Note: every value here is a machine-learned estimate of the named method's result; none was calculated or measured. Some random noise has been added.

If you need the energy of segregation (dopant at the optimal interface site minus dopant in the semiconductor) for one fluorine atom in an interstitial position at the plane of contact between amorphous Ta0.9Nb0.1O2.5 and silicon(100) (remark: an idealized interface; a learned potential made the glass), ML-predicted r2SCAN gives about -1.83 eV.
ML-predicted r2SCAN+rVV10 | the tin(100)/ruthenium diboride (210) boundary decorated with chlorine at 1.25 monolayer coverage (remark: this method has passed no lab check, and failed one on pairs that react) | relaxed work of separation (impurity left on the energetically preferred surface) | about 0.8 J/m2
For a system consisting of osmium(0001)/calcium fluoride (111) with a sheet density of 9.0e14 titanium atoms per cm² between film and substrate (remark: not checked against measurements), the ML-predicted r2SCAN work of adhesion (energy per area to part the interface into relaxed surfaces, leaving the impurity where the energy is lower) is about 1.4 J/m2.
Result for an interstitial vanadium atom trapped by a complex of one vacancy and two Al on adjoining lattice sites in diamond cubic Si (Fd-3m) (remark: all defects neutral), ML-predicted HSE06 level, incremental interstitial binding energy: 2.85 eV.
The ML-predicted r2SCAN result for the segregation energy per atom (most stable interface position minus a position inside the semiconductor) of an extra iron atom between lattice sites at the interface of titanium on germanium(110) (remark: an idealized interface) is -3.2 eV.
Method: ML-predicted HSE06; property: complex binding energy (energy cost of separating the pair) for neutral defects; structure: the cobalt–germanium complex (Co$_\text{i}$–Ge$_\text{Al}$) in θ-Al$_{2}$O$_{3}$; value: 1.4 eV.
According to ML-predicted r2SCAN, the segregation energy per atom (most stable interface position minus a position inside the semiconductor) for a single sulfur interstitial at the junction of lanthanum monogermanide and silicon(100) (remark: an idealized interface) equals about -4.4 eV.
For reference, the ML-predicted r2SCAN minimum segregation energy (interface minus semiconductor interior, at the most favourable site) for amorphous Al2Mg2O5 on silicon(100) with the C_i defect at the interface (remark: an idealized interface; a learned potential made the glass) is about -0.47 eV.
In this work, the neutral-interstitial binding energy for a vacancy decorated with four Si on adjacent substitutional sites in diamond-cubic Ge with a single ruthenium interstitial attached at the ML-predicted HSE06 level is about 4.5 eV.
Note that the ML-predicted r2SCAN work of separation after relaxation for iridium(111) on polar orthorhombic hafnia-structured hafnium oxide (110) with 13.7 oxygen atoms per square nanometre where the two meet (remark: not checked against measurements) is about 0.29 J/m2.
Entry for an overlayer of barium(110) on vanadium carbide (110) with boron at an areal density of 2.8 nm^-2 at the buried interface (remark: this method has passed no lab check, and failed one on pairs that react): ML-predicted r2SCAN+rVV10 relaxed work of separation = 1.92 J/m2.
Question: For La at the In position next to Ti at the Ga position in IGZO (P2/m, an ordered alloy), what is the binding energy (neutral pair from neutral constituents, energy released on pairing) in ML-predicted HSE06? Answer: about 0.6 eV.
The ML-predicted r2SCAN value of the segregation energy (best interface site versus semiconductor bulk, negative values favour pile-up) for an extra chromium atom between lattice sites at the silicon(110) face beneath a layer of Pt3In (relaxed from COD 9009698) (remark: an idealized interface) is -2.0 eV.
Applied to arsenic at the silicon position neighboring aluminum in an interstitial position (As$_{Si}$–Al$_{i}$) in zinc-blende Si$_{0.5}$Ge$_{0.5}$ (an ordered alloy), ML-predicted HSE06 gives the binding energy (positive if they attract) (between neutral defects) as 0.24 eV.
If you need the segregation energy (negative when the best interface site is more stable than a site inside the semiconductor) for interstitial platinum sitting between the strontium (fcc) film and the silicon(111) surface (remark: an idealized interface), ML-predicted r2SCAN gives -3.29 eV.
For a system consisting of the calcium–barium complex (Ca_{Ge}–Ba_{Ge}) in Ge, the ML-predicted HSE06 pair binding energy for neutral pair from neutral constituents (> 0 is attractive) is about 2.55 eV.
If you need the binding energy for neutral pair from neutral constituents (isolated defects minus complex) for La on Y's site next to interstitial Cl in cubic Y2O3 (Ia-3), ML-predicted HSE06 gives about 1.0 eV.
In this work, the work of adhesion (energy per area to part the interface into relaxed surfaces, leaving the impurity where the energy is lower) for a layer of molybdenum(110) on a substrate of lanthanum oxychloride (001) with 8.3 atoms of sulfur per square nanometre sandwiched between them (remark: this method failed a lab check: a work of adhesion's change between two substrates) at the ML-predicted r2SCAN+rVV10 level is 0.2 J/m2.
